- Fe-Pd-Si metallic glass (34 at.% Pd and 20 at.% Si, balance Fe): ML-r2SCAN (remark: a learned potential made the glass) mass density 8.27 g cm⁻³
- Mg14MnCrO16 (Pmmm): ML-r2SCAN+U hole effective mass 6.5 m_0
- hexagonal lithium disulfide (P63/mmc): ML-r2SCAN+rVV10 estimated band gap 1.41 eV
- rhombohedral Rb2Re2S5 (R-3c): ML-r2SCAN+rVV10 estimated band gap 1.40 eV
- a-SiMgBON (26.4 at.% Si, 10.3 at.% Mg, 2.8 at.% B, 47.2 at.% O and 13.3 at.% N): ML-r2SCAN+rVV10 (remark: a learned potential made the glass) modulus of elasticity in tension 105 GPa
- monoclinic ZrC10O6N3H8 (C2): ML-r2SCAN+rVV10 estimated band gap 2.75 eV
- a-SiBON (32.8 at.% Si, 6.7 at.% B, 30.3 at.% O and 30.3 at.% N): ML-r2SCAN (remark: a learned potential made the glass) εs 5.72
- a-Ge-S-Si (42 at.% S and 7 at.% Si, balance Ge): ML-r2SCAN+D3 (remark: a learned potential made the glass) formation energy E_f -0.16 eV per atom
- trigonal Ir2Nb3 (P-3m1), (01-11) facet: ML-r2SCAN WF 4.04 eV
- amorphous SiO2/HfO2 gate stack with RaO_x dipole layer: ML-r2SCAN (remark: a learned potential made the glass; this method failed a lab check; the HfO2 is largely crystalline) gate threshold voltage shift -1.120 V
- orthorhombic Ba14InB12PdN36 (Pmma): ML-r2SCAN free-carrier plasma frequency 0.75 eV
- bilayer of CoI2: ML-r2SCAN+rVV10 (remark: this method failed a lab check) interfacial work of separation 0.217 J m⁻²
- orthorhombic MnFe3Cr5 (Cmcm): ML-r2SCAN formation energy 0.16 eV per atom
- Al alloyed with Pt (T = 700 K): ML-r2SCAN Gibbs free energy of grain boundary segregation -0.56 eV
- rhombohedral Pr2TeCl2O5 (R3m): ML-r2SCAN and HSE06 high-frequency dielectric constant 3.58
- GaP0.6875Sb0.3125–germanium heterointerface, (001) orientation, at the in-plane lattice constant of GaAs: ML-HSE06 + spin-orbit coupling (remark: this method failed a lab check) valence band step from Ge to GaP0.6875Sb0.3125 -0.39 eV
- Zr-Ti-Mg metallic glass (27 at.% Ti and 15 at.% Mg, balance Zr): ML-r2SCAN (remark: a learned potential made the glass) mass density 5.39 g cm⁻³
- monoclinic C10H12N8S2Zn (C2/c), point defect Li_H: ML-r2SCAN with HSE06 band edges (remark: further charges may be stable) charge-state transition level (0/-) referenced to the VBM 3.98 eV
- rhombohedral trinickel diselenide (10-11)/tetragonal germanium dioxide (100), coincidence cell 2: ML-r2SCAN+rVV10 (remark: this method failed a lab check) separation work 0.43 J m⁻²
- orthorhombic MgAl4Te7 (Imm2): ML-HSEsol estimated band gap 2.02 eV
- orthorhombic AgMgF4·H2O (Pnma): ML-r2SCAN+U electron band mass 10.1 m_0
- orthorhombic C12H8INO2 (Fdd2), (311) facet, from the bulk band edges: ML-r2SCAN+rVV10 E_vac − E_VBM 5.70 eV
- Co(0001) on PbF2(111) (fluorite structure): ML-r2SCAN+rVV10 (remark: this method failed a lab check) ideal work of separation (W_sep) 0.77 J m⁻²
- trigonal Ca3Te2S (P-3m1): ML-r2SCAN and r2SCAN+rVV10 εs 11.6